{"compound": "Cu(001)/orthorhombic perovskite-structured LaGaO3(120) stack", "method": "ML-r2SCAN+rVV10 with HSE06 band edges", "electron barrier [eV]": 2.34}
{"compound": "Ag(001)/orthorhombic perovskite-structured NaTaO3(001) stack", "method": "ML-r2SCAN+rVV10 with HSE06 band edges", "electron barrier [eV]": 0.21}